Estimates from a network trained on simulations for known or invented materials:

We ran ML-r²SCAN+rVV10 on melt-quenched amorphous Ga-P-O-N (cation ratio Ga:P = 57:43, N/(N+O) = 0.46) (remark: a learned potential made the glass) and found that its E$_{form}$ is -1.48 eV/atom. We ran ML-r²SCAN with HSE06's shift on melt-quenched amorphous Si-Al-O-N (cation ratio Si:Al = 65:35, N/(N+O) = 0.15) (remark: a learned potential made the glass; this method failed a lab check) and found that its estimated Tauc band gap is 5.95 eV. When orthorhombic BaSrIn2Se5 (space group Pna2_1, #33) (300 K) is calculated with ML-DFT-r2SCAN, the lattice thermal conductivity without isotope scattering is 0.67 W/(m K). When a neutral Y vacancy in Y2O3 (space group Ia-3) (Y-rich) is calculated with ML-DFT-r2SCAN, the formation energy E$_f$ is 14.13 eV.